Predictions of a model fitted to DFT for real and hypothetical materials (not calculations)

We ran ML-r2SCAN on Be$_{2}$GeON$_{2}$ in Pnc2, #30 and found that its ε$_{s}$ is 9.
We ran ML-r²SCAN+U and HSE06 on Al$_{9}$CrO$_{12}$(BO$_{3}$)$_{2}$ in P1, #1 and found that its ε$_{s}$ is 6.5.
We ran ML-r2SCAN on Ga$_{4}$SnC$_{4}$ in P6$_{3}$mc, #186 and found that its ε$_{s}$ is 18.
We ran ML-r²SCAN and r²SCAN+rVV10 on Pb$_{2}$HgAsO$_{6}$ in P$\bar{1}$, #2 and found that its ε$_{s}$ is 20.
We ran ML-r²SCAN and r²SCAN+rVV10 on InGa2BiS5 in P-62m and found that its ε$_{s}$ is 19.
We ran ML-r²SCANh on SrTcO$_{3}$ in C2/m, #12 and found that its ε$_{s}$ is 21.
When Bi$_{2}$MgSe$_{4}$ in R$\bar{3}$m, #166 is calculated with ML-r²SCAN and r²SCAN+rVV10, the ε$_{s}$ is 40.
When Ni$_{2}$InGaS$_{4}$ in I$\bar{4}$, #82 is calculated with ML-r2SCAN, the ε$_{s}$ is 13.
We ran ML-r²SCAN+rVV10 on Ba$_{2}$YInSe$_{5}$ in Cmc2$_{1}$, #36 and found that its ε$_{s}$ is 13.
When Ba$_{2}$GaGeP in P2$_{1}$/m, #11 is calculated with ML-r²SCAN and r²SCAN+rVV10, the ε$_{s}$ is 25.
When TlFeCl$_{3}$ in Cmmm, #65 is calculated with ML-r²SCAN+U and HSE06, the ε$_{s}$ is 15.
We ran ML-r²SCAN and r²SCAN+rVV10 on SnTeO$_{4}$ in I4/mcm, #140 and found that its ε$_{s}$ is 40.
We ran ML-r2SCAN on BaBi(BF$_{4}$)F$_{6}$ in Pnma, #62 and found that its ε$_{s}$ is 7.
We ran ML-r²SCAN and r²SCAN+rVV10 on Mg$_{4}$PoSe$_{3}$ in C2/m, #12 and found that its ε$_{s}$ is 19.
When PbGeO4 in Cmmm is calculated with ML-r2SCAN, the ε$_{s}$ is 18.
We ran ML-HSE06 on Nb$_{4}$Cu$_{3}$Pb$_{3}$O$_{16}$ in C2, #5 and found that its ε$_{s}$ is 68.
When Ba$_{6}$Zr$_{2}$ZnIn$_{2}$O$_{14}$ in C2/c, #15 is calculated with ML-r2SCAN, the ε$_{s}$ is 28.
When Co(PF$_{6}$)$_{2}$ in P$\bar{1}$, #2 is calculated with ML-r²SCAN+U+rVV10 and HSE06, the ε$_{s}$ is 4.0.
We ran ML-r2SCAN on Ag$_{2}$AlBO$_{4}$ in I$\bar{4}$, #82 and found that its ε$_{s}$ is 10.
When Mg$_{2}$SeS in Pmm2, #25 is calculated with ML-r²SCAN and r²SCAN+rVV10, the ε$_{s}$ is 6.5.
We ran ML-r2SCAN on PdSnTe3 in C2/m and found that its ε$_{s}$ is 16.
When Y2ScInS6 in P-3 is calculated with ML-r²SCAN and r²SCAN+rVV10, the ε$_{s}$ is 17.
We ran ML-r²SCAN and r²SCAN+rVV10 on Ba$_{2}$HfS$_{4}$ in I4/mmm, #139 and found that its ε$_{s}$ is 30.
We ran ML-r2SCAN on Mg$_{31}$ZnO$_{32}$ in P4/mmm, #123 and found that its ε$_{s}$ is 10.